1. tetragonal Sn (110) grown on orthorhombic ZrO2 (110): ML-r2SCAN+rVV10 (remark: this method failed a lab check) ideal work of separation 0.9 J/m^2
2. Sr-Mg-Hg-Sn compound Sr2MgHgSn2 (space group P3m1), (11-20) face: ML-r2SCAN surface energy γ 0.7 J/m^2
3. ErBi2O4Cl (space group P4/mmm), Ta substituting for Bi: ML-HSE06 (remark: further charges may be stable; 4f levels left out) ε(0/-) − E_v 3.0 eV
4. cubic CoSb3 (110) contacted by rhombohedral Ni3S2 (01-12): ML-r2SCAN+rVV10 with HSE06 band edges (remark: this method failed a lab check) electron injection barrier 0.7 eV
5. Cu2HgSiTe3S (space group Cm), Cr substituting for Cu: ML-r2SCAN+rVV10 with HSE06 band edges (remark: further charges may be stable) ε(+/0) − E_v 0.4 eV
6. half-Heusler ZrCoBi, Na in an interstitial position, in the growth that favours it most: ML-r2SCAN with HSE06 band edges (remark: further charges may be stable) E_form (E_F at midgap) 2.6 eV
7. lutetium gallium telluride Lu4GaTe3 (space group P2/c): ML-r2SCAN plasma frequency ω_p 3.2 eV
8. Mn9GaSn5Pt3 (space group P3m1): ML-r2SCAN plasma frequency ω_p 3.0 eV
9. Au3Pd/amorphous Al2O3: ML-r2SCAN (remark: a learned potential made the glass; this method failed a lab check) effective gate work function φ_m,eff 5.1 eV
10. SrSc4Si5O17 (space group P21/m), (10-1) surface: ML-r2SCAN+rVV10 ionization energy 6.9 eV
11. Sr-Au compound Sr3Au11 (space group Immm), (001) face: ML-r2SCAN work function 3.8 eV
12. AgAu2SiPb4 (space group I-42m): ML-r2SCAN+rVV10 modulus of rigidity 13 GPa
13. indium tantalum sulfide InTa4S8 (space group R3m): ML-r2SCAN heat of formation -1.1 eV atom⁻¹
14. ordered Si2Mo0.4W0.6 (space group P2_12_12): ML-r2SCAN modulus of rigidity 168 GPa
15. Ba3Fe3SbSi2O14 (space group Pmc2_1): ML-r2SCAN+U and HSE06 electronic part of the relative permittivity (ε_el) 3.4
16. hexagonal Be (0001) grown on rhombohedral Bi (0001): ML-r2SCAN+rVV10 (remark: this method failed a lab check) ideal work of separation 0.7 J/m^2